ML-DFT (r2SCAN) gives a (100)-oriented monoclinic ZrY2PbO6 surface [#5] an E_vac − E_VBM of 5.08 eV. ML-DFT (r2SCAN) predicts that tetragonal Ag2Sr5O8 [#139] has an εs of 13.3. ML-r²SCAN+rVV10 gives amorphous Mg51Al49 oxynitride with 47% N (remark: a learned potential made the glass) a dens. of 2.92 g/cc. ML-r²SCAN+rVV10 gives a (210)-oriented cubic PtMgLiSb surface [#216] a workfunction of 3.61 eV. ML-r²SCAN+rVV10 predicts that Y2Mn5Zn3Rh12Au18 [P1] has an E_f of -0.31 eV per atom. an ML model of a dielectric-dependent hybrid + SOC predicts that the junction between PbTiO3 and SrZrO3 on SrTiO3(001) (remark: this method failed a lab check) has a conduction band offset ΔEc (positive if lower in PbTiO3) of 1.97 eV. ML-r²SCAN with HSE06's shift gives amorphous Ti40Al35Ta25 oxide (remark: a learned potential made the glass; this method failed a lab check) a predicted optical band gap (Tauc) of 4.28 eV. ML-r²SCAN+rVV10 predicts that a-Si0.9Al0.08Mg0.02Ox (remark: a learned potential made the glass) has a dens. of 2.25 g/cc. ML-r²SCAN+rVV10 with HSE06 band edges gives La2TiO5(010) [Pnma] contacted by Cr2AlC(10-10) [P6_3/mmc] (remark: this method failed a lab check) an Ec − EF at the interface of 1.27 eV. ML-r²SCAN+rVV10 predicts that the NiAl(110)–rutile-structured TiO2(100) interface (remark: this method failed a lab check) has a W_sep of 0.83 J/m². ML-r²SCAN with hybrid band edges predicts that amorphous Ba0.8Be0.2O1 on GaSb (remark: a learned potential made the glass; this method failed a lab check) has a conduction band offset ΔEc (positive if lower in GaSb) of 1.53 eV. ML-r²SCAN+rVV10 gives a (10-14)-oriented rhombohedral HoLiSe2 surface [#166] a surface energy γ of 0.56 J/m². ML-hybrid DFT (HSE06) predicts that triclinic Pb6H10Cl2S2 [#2] has a predicted energy gap of 2.48 eV. ML-r²SCAN with HSE06 band edges gives the V_Sc defect in monoclinic PaSc2Rb2Si2S10 [#14] (under the most favorable growth conditions for the defect) (remark: further charges may be stable) a midgap formation energy of 0.85 eV. ML-DFT (r2SCAN) predicts that Zn3WO6 [P-1] has an E_f of -1.89 eV per atom. ML-HSE06 + SOC gives the junction between In0.1875Al0.0625Ga0.75As and AlP on AlAs(001) (remark: this method failed a lab check) a valence band offset ΔEv (positive if lower in AlP) of 0.92 eV.